Approximate values from a learned model (not first-principles results)

We ran ML-r²SCAN on Sc$_{2}$VNiClO$_{6}$ (P2$_{1}$2$_{1}$2) and found that its highest lattice vibrational frequency is 820 1/cm.
When Li$_{3}$Cu (P6$_{3}$/mmc) is calculated with ML-r²SCAN, the Poisson ratio is 0.322.
We ran ML-r²SCAN on Zr$_{3}$Rh$_{3}$Mo (Cm) and found that its ε$_{2}$ at 2 eV excluding the intraband (Drude) term is 26.2.
We ran ML-r²SCAN on Ta$_{7}$Nb$_{2}$ (P$\bar{3}$m1) and found that its elastic modulus (E) is 164 GPa.
When BAl$_{3}$As$_{4}$ (P$\bar{4}$3m) (T = 300 K) is calculated with ML-r²SCAN, the phonon thermal diffusivity D$_{ph}$ is 32.4 mm²/s.
We ran ML-r2SCAN shifted to the HSE06 gap+SOC on CaBi$_{6}$O$_{4}$(SbO$_{4}$)$_{4}$ (P$\bar{1}$) and found that its direct absorption onset at α = 1 μm⁻¹ is 3.84 eV.
When Ba$_{3}$MgIn$_{24}$Pt$_{4}$ (P$\bar{1}$) is calculated with ML-r²SCAN, the ε$_{2}$ at 0.5 eV excluding the intraband (Drude) term is 114.
When Nd$_{4}$Te$_{7}$SeO$_{22}$ (P$\bar{1}$) is calculated with ML-r²SCAN, the Poisson ratio is 0.238.